These calculated values have been blurred a little, so none is exact.

[approximate PBE0] The (+4/+2) charge transition level above the VBM for C on O's site next to Sr on Hf's site in HfZrO4 (Pc, an ordered alloy) (remark: C_O–Sr_Hf(+4) may not be converged; the host may rearrange around C_O–Sr_Hf(+2)) is 3.10 eV.
Density functional theory with approximate HSE06 puts the (+1/0) charge transition level above the VBM for Al on Si's site next to Be on Si's site in 4H-SiC (P63mc) (remark: Al_Si–Be_Si(+1) may not be converged; at or just beyond a band edge in HSE06) at about 0.01 eV.
The approximate HSE06 (0/-1) charge transition level above the VBM for Ga on Al's site next to S on N's site in wurtzite AlN (P63mc) is 5.88 eV.
With exchange and correlation described by approximate r2SCAN, the (0/-1) charge transition level above the VBM for a Zn substitutional on Y (ZnY) in cubic yttrium sesquioxide is 0.42 eV.
For the H–vacancy complex (H(i)–V(O)) in cubic scandium sesquioxide (Ia-3) (remark: the atom fills the vacancy), the approximate PBE0 (+1/0) charge transition level above the VBM is about 5.43 eV.
[approximate PBE0] The (-2/-3) charge transition level above the VBM for the Nb–Mg complex (NbHf–MgHf) in monoclinic hafnium(IV) oxide is 5.46 eV.
Using approximate PBE0, we find that the (+6/+4) charge transition level above the VBM for Ba on Hf's site next to C on O's site in monoclinic HfO2 (P21/c) (remark: the host may rearrange around Ba_Hf–C_O(+6); Ba_Hf–C_O(+6) may not be converged; the host may rearrange around Ba_Hf–C_O(+4); Ba_Hf–C_O(+4) may not be converged) is 0.6 eV.
Within approximate HSE06, the (0/-1) charge transition level above the VBM for the Sn–Al complex (SnSi–AlSi) in elemental silicon (Si) (remark: Al_Si–Sn_Si(0) may not be converged) comes to 0.06 eV.
For the (+1/0) charge transition level above the VBM for F on O's site next to N on O's site in alpha-quartz SiO2 (P3221) (remark: F_O–N_O(+1) has rearranged away from the named sites; F_O–N_O(0) has rearranged away from the named sites), the approximate r2SCAN value is 0.51 eV.
We consider the Sr–Sc complex (SrHf–ScHf) in polar orthorhombic hafnium(IV) oxide (Pca21), for which the approximate r2SCAN (-1/-3) charge transition level above the VBM is about 0.67 eV.
For the (+1/0) charge transition level above the VBM for C on B's site next to C on N's site in BN (F-43m), the approximate r2SCAN value is about 0.08 eV.
Here the (0/-1) charge transition level above the VBM for the Mg–La complex (MgZr–LaZr) in monoclinic zirconium(IV) oxide (remark: the host may rearrange around La_Zr–Mg_Zr(0); the host may rearrange around La_Zr–Mg_Zr(-1)) is given by approximate HSE06 as about 0.42 eV.
Within the approximate HSE06 approximation, the (+2/+1) charge transition level above the VBM for a W substitutional on Zr (WZr) in monoclinic zirconium(IV) oxide (P21/c) takes the value about 2.84 eV.
Approximate HSE06 | the Zn–Zn complex (ZnGa–ZnGa) in gallium monophosphide (GaP) | (-1/-2) charge transition level above the VBM | 0.3 eV
The approximate r2SCAN (0/-2) charge transition level above the VBM for the vacancy–Be complex (VAl–BeAl) in aluminium arsenide (AlAs) (remark: the host may rearrange around Be_Al–v_Al(0); Be_Al–v_Al can rearrange into a lower defect) is 0.64 eV.
Turning to the vacancy–Ga complex (VO–GaAl) in θ-aluminum(III) oxide (C2/m), the approximate PBE0 (-1/-2) charge transition level above the VBM amounts to about 6.9 eV.
The approximate PBE0 result for the (-2/-4) charge transition level above the VBM of the Sr–Sr complex (SrHf–SrHf) in ferroelectric orthorhombic hafnium(IV) oxide is 1.96 eV.
For B on Si's site next to interstitial H in HfSiO4 (I41/amd), approximate PBE0 gives the (0/-2) charge transition level above the VBM as about 6.2 eV.
